At the ML-r2SCAN with hybrid band edges level, the GaN–a-Dy0.7Si0.3O1.65 interface (remark: a learned potential made the glass; this method failed a lab check; 4f levels left out) shows an electron barrier of 2.23 eV. At the ML-r2SCAN with hybrid band edges level, the SiGe–a-AlO1.09N0.27 interface (remark: a learned potential made the glass; this method failed a lab check) shows an electron barrier of 1.78 eV. At the ML-r2SCAN level, a neutral oxygen vacancy (V_O) in Fe4Sc2O9 in #14 (O-rich limit) shows a formation energy of 3.89 eV. At the ML-r2SCAN level, the OsSi–a-HfO2 interface (remark: a learned potential made the glass; this method failed a lab check) shows an effective work function of 4.00 eV.